- Ta5MoPt4 (space group P4/mmm): ML-r2SCAN predicted energy gap 0.00 eV
- Zn6Ca2Ge3 (space group No. 189): ML-r2SCAN predicted energy gap 0.00 eV
- cuspidine (Ca4Si2O7F2), N_O: ML-DD-RSH-CAM (remark: further charges may be stable) (0/−1) level relative to the valence band maximum 4.33 eV
- InClF2 (space group P42/mnm), (201) surface: ML-r2SCAN+rVV10 ionization potential 8.34 eV
- K3AsSe2O2 (space group Pnma), (010) surface: ML-r2SCAN ionization potential 4.32 eV
- amorphous Al61Si22B17 oxide: ML-r2SCAN with HSE06's shift (remark: a learned potential made the glass; this method failed a lab check) predicted Tauc bandgap Eg 6.24 eV
- Zn0.625Cd0.375S0.375Te0.625/InP heterostructure (substrate: InP(001)): ML-HSE06+SOC (remark: this method failed a lab check) CBM of InP relative to Zn0.625Cd0.375S0.375Te0.625 -0.35 eV
- amorphous SiO2/HfO2 with an oxide layer of 50% Gd and 50% Mg: ML-r2SCAN (remark: a learned potential made the glass; this method failed a lab check; the HfO2 is largely crystalline) shift in threshold voltage -0.408 V